Estimates, from a fitted model

Columns: ML-estimated average atomic volume [Å³]; ML-estimated thermal conductivity k [W/(m K)]
Y8In4H11 = 15.21 19.4
KNbMoO6 = 15.10 1.91
Ba4InAgO6 = 18.30 1.12
RbLi2BiS3 (space group No. 14) = 24.1 0.69
LiCdSb = 24.1 3.12
Lu0.7Yb0.3Fe2Ge2 (space group No. 139) = 16.09 5.4
Sr3TbSi3H2O10 = 13.08 1.36
Ca3Sn4Ni8 = 17.09 19.9